Compound & Method & Remark & n-type Schottky barrier height [eV] \\
\hline
GaS monolayer on a Cu(110) electrode & ML-r²SCAN+rVV10 with HSE06 band edges & this method failed a lab check & 0.51 \\
monolayer MoTe2 on Pb(100) & ML-r²SCAN+rVV10 with HSE06 band edges & this method failed a lab check & 0.47 \\
MoSi$_2$N$_4$ monolayer on a Td-WTe$_2$ electrode & ML-r²SCAN+rVV10 with HSE06 band edges & this method failed a lab check & 0.95 \\
InSe monolayer on a Mo(111) electrode & ML-r²SCAN+rVV10 with HSE06 band edges & this method failed a lab check & 1.00 \\